Estimates from a network trained on simulations for materials that may not exist (not first-principles results):

Formula & Method & Remark & Hole barrier from the first layer into the second [eV] \\
\hline
β-(Al$_x$Ga$_{1-x}$)$_2$O$_3$ (x = 0.75)/β-(Al$_x$Ga$_{1-x}$)$_2$O$_3$ (x = 0.375) heterojunction on a (001) β-Al$_{0.5}$Ga$_{1.5}$O$_3$ substrate & an ML model of a dielectric-dependent hybrid with spin–orbit coupling & this method failed a lab check & -0.22 \\
β-Al0.75In0.5Ga0.75O3/β-Al1.5Ga0.5O3 on β-Al0.5Ga1.5O3(001) & an ML model of a dielectric-dependent hybrid with spin–orbit coupling & this method failed a lab check & 0.50 \\
Sr$_x$Pb$_{1-x}$SnO$_3$ (x = 0.5)/Ca$_x$Pb$_{1-x}$SnO$_3$ (x = 0.5) heterojunction on a (001) NaTaO$_3$ substrate & an ML model of a dielectric-dependent hybrid with spin–orbit coupling & this method failed a lab check & -0.18 \\
Sr0.5Pb0.5HfO3/PbTiO3 on SrTiO3(001) & an ML model of a dielectric-dependent hybrid with spin–orbit coupling & this method failed a lab check & -0.17 \\
La0.5Bi0.5ScO3/SrSnO3 on SrHfO3(001) & an ML model of a dielectric-dependent hybrid with spin–orbit coupling & this method failed a lab check & 1.30 \\
β-(Al$_x$In$_{1-x}$)$_2$O$_3$ (x = 0.75)/β-AlIn$_x$Ga$_{1-x}$O$_3$ (x = 0.25) heterojunction on a (001) β-Ga$_2$O$_3$ substrate & an ML model of a dielectric-dependent hybrid with spin–orbit coupling & this method failed a lab check & -0.13 \\
SrTiO$_3$/SrZr$_x$Ti$_{1-x}$O$_3$ (x = 0.25) heterojunction on a (001) Ca$_{0.5}$Pb$_{0.5}$SnO$_3$ substrate & an ML model of a dielectric-dependent hybrid with spin–orbit coupling & this method failed a lab check & 0.30 \\
β-(In$_x$Ga$_{1-x}$)$_2$O$_3$ (x = 0.25)/β-Al$_{0.25}$In$_{0.25}$Ga$_{1.5}$O$_3$ heterojunction on a ($\bar{2}$01) β-Al$_{1.25}$In$_{0.5}$Ga$_{0.25}$O$_3$ substrate & an ML model of a dielectric-dependent hybrid with spin–orbit coupling & this method failed a lab check & 0.19 \\
KTaO3/YGaO3 on PbZrO3(001) & an ML model of a dielectric-dependent hybrid with spin–orbit coupling & this method failed a lab check & 0.20 \\
β-(In$_x$Ga$_{1-x}$)$_2$O$_3$ (x = 0.25)/β-AlIn$_x$Ga$_{1-x}$O$_3$ (x = 0.5) heterojunction on a (001) β-Al$_{0.5}$Ga$_{1.5}$O$_3$ substrate & an ML model of a dielectric-dependent hybrid with spin–orbit coupling & this method failed a lab check & 0.11 \\
CaSnO3/LaGa0.25Sc0.75O3 on CaSnO3(001) & an ML model of a dielectric-dependent hybrid with spin–orbit coupling & this method failed a lab check & -0.85 \\
SrSnO$_3$/BaZrO$_3$ heterojunction on a (001) Ba$_{0.5}$Ca$_{0.5}$ZrO$_3$ substrate & an ML model of a dielectric-dependent hybrid with spin–orbit coupling & this method failed a lab check & -0.21 \\
NaTa$_x$Sb$_{1-x}$O$_3$ (x = 0.25)/NaNbO$_3$ heterojunction on a (001) NdGaO$_3$ substrate & an ML model of a dielectric-dependent hybrid with spin–orbit coupling & this method failed a lab check & -0.58 \\
La0.5Y0.5Al0.25Sc0.75O3/Sr0.5Pb0.5TiO3 on SrTiO3(001) & an ML model of a dielectric-dependent hybrid with spin–orbit coupling & this method failed a lab check & -1.09 \\
Ca0.5Pb0.5Zr0.75Sn0.25O3/BaTiO3 on CaZrO3(001) & an ML model of a dielectric-dependent hybrid with spin–orbit coupling & this method failed a lab check & 0.70 \\
LaLuO3/KTa0.25Nb0.75O3 on BaSn0.25Ti0.75O3(001) & an ML model of a dielectric-dependent hybrid with spin–orbit coupling & this method failed a lab check & 0.26 \\
Ca$_x$Pb$_{1-x}$HfO$_3$ (x = 0.5)/BaSn$_x$Ge$_{1-x}$O$_3$ (x = 0.5) heterojunction on a (001) Ca$_{0.5}$Pb$_{0.5}$HfO$_3$ substrate & an ML model of a dielectric-dependent hybrid with spin–orbit coupling & this method failed a lab check & 1.20 \\
LaSc0.5In0.5O3/PbTiO3 on Ba0.5Pb0.5SnO3(001) & an ML model of a dielectric-dependent hybrid with spin–orbit coupling & this method failed a lab check & -1.06 \\
β-Al$_{0.5}$In$_{0.25}$Ga$_{1.25}$O$_3$/β-Al$_x$In$_{1-x}$GaO$_3$ (x = 0.5) heterojunction on a (010) β-Al$_{0.5}$Ga$_{1.5}$O$_3$ substrate & an ML model of a dielectric-dependent hybrid with spin–orbit coupling & this method failed a lab check & -0.13 \\
PbTiO$_3$/AgTa$_x$Nb$_{1-x}$O$_3$ (x = 0.25) heterojunction on a (001) KTa$_{0.75}$Sb$_{0.25}$O$_3$ substrate & an ML model of a dielectric-dependent hybrid with spin–orbit coupling & this method failed a lab check & 0.37 \\
La$_x$Bi$_{1-x}$InO$_3$ (x = 0.5)/PbSnO$_3$ heterojunction on a (001) BiLuO$_3$ substrate & an ML model of a dielectric-dependent hybrid with spin–orbit coupling & this method failed a lab check & 0.09 \\
Ba$_{0.5}$Ca$_{0.5}$Hf$_{0.25}$Ti$_{0.75}$O$_3$/AgNbO$_3$ heterojunction on a (001) KTaO$_3$ substrate & an ML model of a dielectric-dependent hybrid with spin–orbit coupling & this method failed a lab check & -0.81 \\
K$_x$Ag$_{1-x}$NbO$_3$ (x = 0.5)/AgNbO$_3$ heterojunction on a (001) K$_{0.5}$Na$_{0.5}$TaO$_3$ substrate & an ML model of a dielectric-dependent hybrid with spin–orbit coupling & this method failed a lab check & -0.40 \\
β-AlGaO$_3$/β-(Al$_x$In$_{1-x}$)$_2$O$_3$ (x = 0.75) heterojunction on a (010) β-Al$_{0.5}$In$_{0.25}$Ga$_{1.25}$O$_3$ substrate & an ML model of a dielectric-dependent hybrid with spin–orbit coupling & this method failed a lab check & 0.25 \\